Surrogate-model predictions for possibly hypothetical materials (not simulated directly):

MoWSrO7 (space group P21/c, #14) by ML-r2SCAN => formation energy from the elements -2.56 eV per atom
Ba2Fe3Ag10Ge5S20 (space group I-4) by ML-r2SCAN => shear modulus G 17.2 GPa
LiCoFeF6 (space group P42nm) by ML-r²SCAN+U => effective mass of holes 26.0 m_e
Ni4HgS5 (11-21) (space group P3m1, #156) by ML-r2SCAN => specific surface energy 0.55 J/m²
amorphous B45Al42Ta13 oxide by ML-r²SCAN+rVV10 (remark: a learned potential made the glass) => formation energy per atom (E_form) -2.87 eV per atom
LaGaSbAs (space group I-42m), Ga and La on each other's sites, charge: 0 by ML-r²SCAN+rVV10 => swap energy ΔE_swap for two nearby atoms 2.91 eV
P4/mmm MnPd(110) on Fm-3m CdF2(111) by ML-r²SCAN+rVV10 with HSE06 band edges (remark: this method failed a lab check) => φBn 0.38 eV
amorphous Si69Ta22Sc9 oxynitride with 21% N by ML-HSE06 (remark: a learned potential made the glass) => estimated band gap including tail states 3.83 eV
CdAg2GeSeS3 (space group Cm, #8) by ML-r2SCAN => isotopically pure average lattice thermal conductivity at 300 K (r2SCAN, BTE) 0.59 W/m·K
GaAg5Pt6 (112) (space group Immm, #71) by ML-r2SCAN => work function Φ 4.94 eV
Al3Sc(111) on C-ended WC(0001) (tungsten carbide structure) by ML-r²SCAN+rVV10 (remark: this method failed a lab check) => W_sep 5.41 J/m²
In2CaS4 (space group Cccm, #66), Mg-for-In substitution (MgIn) by ML-r²SCAN with HSE06 band edges (remark: further charges may be stable) => acceptor ionization energy (0/-1) 0.58 eV